* ZrC (100) contact to MoSi2N4 monolayer: ML-r2SCAN+rVV10 unrelaxed work of separation 0.39 J/m²
* SrTlBr3 (Pnma): ML-r2SCAN and r2SCAN+rVV10 static dielectric constant 10.6